Within ML-r2SCAN+rVV10, a (10-17)-oriented surface of HgMg$_{3}$Te$_{4}$ (R3m, No. 160) is found to have an ionization energy of 5.67 eV. Within ML-r2SCAN+rVV10 with HSE06 band edges, AlInN$_{2}$(010) [wurtzite (10-10)] on SrMnO$_{3}$(100) is found to have a valence offset (film less substrate) of 0.35 eV.